Within ML-r2SCAN, amorphous Hf–Ti–Al–Si–O–N (12.5 at.% Hf, 10.9 at.% Ti, 9.4 at.% Al, 6.2 at.% Si, 36.6 at.% O and 24.4 at.% N) (remark: a learned potential made the glass) is found to have a static relative permittivity of 18.7.

Within ML-r2SCAN, amorphous Si–Ba–O–N (30.2 at.% Si, 9.5 at.% Ba, 41 at.% O and 19.3 at.% N) (remark: a learned potential made the glass) is found to have a static relative permittivity of 8.6.